formula & functional & remark & work of adhesion [J m-2] \\
\hline
bilayer InGeS$_{3}$ & ML-r²SCAN+rVV10 & this method failed a lab check & 0.247 \\